Estimates, from a fitted model

Lab notebook, p. 12: BiPrO3, ML-estimated thermal conductivity = 0.0459 W/(cm K)
Summary
WCO
ML-estimated total thermal conductivity: 50.1 W/(m K)
props['ZrLi2SeO6']['ML-estimated coefficient of thermal conductivity'] = '4.19 W/(m K)'
At room temperature, GePbS2 has an ML-estimated total thermal conductivity of 0.279 W/(m K).
The ML-estimated thermal conductivity of HgPrKO3 is close to 1.56 W/(m K).
Datasheet — Hf6Ho6SiO23
ML-estimated total thermal conductivity ........ 1.22 W m⁻¹ K⁻¹
Chapter 3 focuses on Ag2KF3, with an ML-estimated thermal conductivity λ of 0.62 W/(m K).